crystalline Ti3HfC4 on an amorphous HfO2 substrate / ML-r²SCAN (remark: a learned potential made the glass; this method failed a lab check) / effective work function: 4.77 eV
PtBi3Te (space group P21/m) / ML-r2SCAN+rVV10 / plasma frequency: 3.18 eV